Neural-network predictions for real and hypothetical materials

Formula; Space group; System; Method; Remark; Result
Be3ScN3; R-3; (02-21) surface; ML-DFT (r2SCAN); -; surface energy γ 1.49 J m-2
P6₃/mmc vanadium aluminum carbide (0001)/P4/nmm lanthanum copper oxysulfide (001); -; -; ML-r2SCAN+rVV10 with HSE06 band edges; this method failed a lab check; Schottky barrier Φn 1.52 eV
Bi1 Br1 O6 Pa2; #74; -; ML-HSE06 with spin-orbit coupling where it matters, over all directions; -; electron effective mass 10.1 mₑ
Ag(111) on CaTiO3(100) (orthorhombic perovskite structure); -; -; ML-r2SCAN+rVV10 with HSE06 band edges; -; Schottky barrier Φn 0.29 eV
iron(110) on top of lanthanum scandate (100); -; -; ML-r2SCAN+rVV10 with HSE06 band edges; -; Schottky barrier Φn 1.88 eV
(1 3 1)-oriented As1 Mo1 Sn1 surface; #12; -; ML-DFT (r2SCAN); -; vacuum work function 4.52 eV
titanium aluminide (101) on top of dimolybdenum carbide (101); -; -; ML-r2SCAN+rVV10; this method failed a lab check; ideal work of separation 4.17 J m-2
(0001)-oriented Mn2 Ni1 Se4 surface; #164; -; ML-r2SCAN+rVV10; -; vacuum work function 5.55 eV
Ti₂Pd deposited on zinc sulfide (001); -; -; ML-DFT (r2SCAN); -; interfacial energy -0.12 J m-2
titanium nitride (001) on top of molybdenum dioxide (010); -; -; ML-r2SCAN+rVV10; this method failed a lab check; ideal work of separation 1.54 J m-2
In0.5Al0.5As/Al0.4375Ga0.5625As0.0625Sb0.9375 on InAs(110); -; -; ML-HSE06 + SOC; this method failed a lab check; Ev(In₀.₅Al₀.₅As) - Ev(Al₀.₄₃₇₅Ga₀.₅₆₂₅As₀.₀₆₂₅Sb₀.₉₃₇₅) -0.58 eV
Al2 Co2 Sr3; #71; Al/Co site exchange, charge: 0; ML-DFT (r2SCAN); -; energy required to interchange two atoms on nearby lattice sites 0.59 eV
Cl6 Cs2 Mn1 Sn1; #225; -; ML-r2SCAN+U+rVV10; -; electron effective mass 0.60 mₑ
Cd1 O5 Sr4; #166; -; ML-DFT (r2SCAN); -; effective mass of a hole (m*h) 2.71 mₑ
K3PdCu; P21/m; -; ML-DFT (r2SCAN); -; G 5.5 GPa
Al1 Ni6 Zn5; #10; -; ML-DFT (r2SCAN); -; ΔHf -0.32 eV/atom